# Approximate values from a learned model

NiMgScLa2 (space group P4/mmm), neutral V_La, La-rich by ML-r2SCAN -> formation energy 1.89 eV
K2BaTaS5 (space group Immm) by ML-r2SCAN -> valence-band hole effective mass 1.50 mₑ
Pd2Al3Sc2Hf (space group Pmm2) by ML-r2SCAN -> formation energy per atom -0.72 eV/atom
zinc-blende ZnTe(110) with a hexagonal AlN(10-10) overlayer by ML-r²SCAN+rVV10 (remark: this method failed a lab check) -> work of separation per unit area 0.81 J/m²
a-GaGeAsSe (atomic ratio Ga:Ge:As:Se = 19:22:13:46) by ML-r²SCAN with HSE06's shift (remark: a learned potential made the glass; this method failed a lab check) -> predicted Tauc optical gap 1.11 eV
Ca2SbAu4Zn3 (space group P-4m2) by ML-r2SCAN -> Drude plasma frequency 4.52 eV
monolayer PdSe2 on ZrC(100) by ML-r²SCAN+rVV10 with HSE06 band edges (remark: this method failed a lab check) -> n-type barrier height 0.86 eV
CsRbAl2TaO9As (space group Pm) by ML-r2SCAN -> electronic contribution to the dielectric constant from r2SCAN 2.78
Ta(110) on KTaO3(110) (cubic perovskite structure) by ML-r²SCAN+rVV10 with HSE06 band edges -> n-type barrier height -0.37 eV
ordered W0.5Mo0.5Se2 (space group Cmm2), N_Se by ML-r²SCAN+rVV10 with HSE06 band edges (remark: further charges may be stable) -> ε(0/-) − Ev 0.30 eV
La2Ba2O5 (space group Cc), (001) surface by an ML model of the study of adsorption in HSE06 (starting from r²SCAN's structures) -> NH3 adsorption energy (HSE06) -0.77 eV
EuPt2 (space group Fd-3m), (111) surface by ML-r2SCAN -> electron work function 2.84 eV
Au(001) on SnO(001) by ML-r²SCAN+rVV10 with HSE06 band edges -> n-type barrier height -0.26 eV
a-AsSbSeS (atomic ratio As:Sb:Se:S = 4:53:22:21) by ML-r²SCAN+rVV10 (remark: a learned potential made the glass) -> mass density ρm 5.15 g/cm3
pyrochlore Y2Mn2O7, oxygen vacancy diffusion, ion charge: -2, path: the easiest by ML-HSE06 on a learned potential's paths -> migration energy barrier 0.84 eV
a-Si0.8Al0.2N1.27 in contact with MoS2 monolayer by ML-r²SCAN with hybrid band edges (remark: a learned potential made the glass; this method failed a lab check) -> barrier height for electrons going from MoS2 to Si0.8Al0.2N1.27 1.72 eV
YScO3/LaAl0.75Y0.25O3 heterojunction on a (001) KTa0.5Nb0.5O3 substrate by an ML model of a dielectric-dependent hybrid + SOC (remark: this method failed a lab check) -> barrier height for holes going from YScO3 to LaAl0.75Y0.25O3 -0.03 eV
Mo6TaHf (space group Amm2), neutral V_Mo, Mo-rich by ML-r2SCAN -> formation energy 3.18 eV
a-HfO2 with a Sc3Ir metal gate by ML-r2SCAN (remark: a learned potential made the glass) -> work per unit area to separate the interface without relaxation 3.60 J/m²
RaSiP2O8 (space group C2/m) by ML-r²SCAN+rVV10, without spin-orbit coupling, averaged at 300 K, over all directions -> average hole effective mass 2.10 mₑ
SnZr2O2 (space group I4/mmm) by ML-r2SCAN -> incompressibility 137 GPa
fcc Cu(110) with a bcc Li(100) overlayer, coincidence cell 4 by ML-r²SCAN+rVV10 (remark: this method failed a lab check) -> work of separation per unit area 2.15 J/m²
sodium ferrite (space group R32), (01-12) surface, from the bulk band edges by ML-HSE06 -> IP 5.90 eV
amorphous SiO2/HfO2 with an oxide layer of 50% Ga and 50% U by ML-r2SCAN (remark: a learned potential made the glass; this method failed a lab check; the HfO2 is largely crystalline) -> ΔVt -0.028 V
a-SiSbTeSe (atomic ratio Si:Sb:Te:Se = 19:31:4:46) by ML-HSE06 (remark: a learned potential made the glass) -> predicted bandgap without tail states 1.89 eV
PbTiS3/AgNbO3 heterojunction on a (001) SrTiO3 substrate by an ML model of a dielectric-dependent hybrid + SOC (remark: this method failed a lab check) -> barrier height for holes going from PbTiS3 to AgNbO3 0.08 eV
Rb2Mo3O9(TeO3) (space group P31c), (0001) surface, from the bulk band edges by ML-r2SCAN -> IP 6.01 eV
In3Ag2Ca2 (space group C2/m), (20-1) surface by ML-r2SCAN -> electron work function 3.17 eV
AgBiSe2 (space group R-3m), interstitial H by ML-HSE06 (remark: further charges may be stable) -> ε(+/0) − Ev 0.69 eV
Ca7Zn6Cu3Ag2Au8 (space group P-3m1) by ML-r2SCAN -> Drude plasma frequency 4.52 eV
Cs2InBr5 (space group I-4m2) by ML-r²SCAN+rVV10 -> shear modulus 6.4 GPa
Sc4Ga2Si6O21 (space group P2_1/c) by ML-r2SCAN -> predicted E_gap 5.11 eV